Surrogate-model predictions for real and hypothetical materials (not first-principles results):

crystal	functional	remark	result
lutetium monosilicide/β-Ga2O3(100) Schottky junction	ML-r2SCAN meta-GGA	-	interfacial energy σ -4.46 J m⁻²
Y3Au2/4H-SiC(000-1) Schottky junction	ML-r2SCAN with HSE06 band edges	this method failed a lab check	n-type Schottky barrier 1.70 eV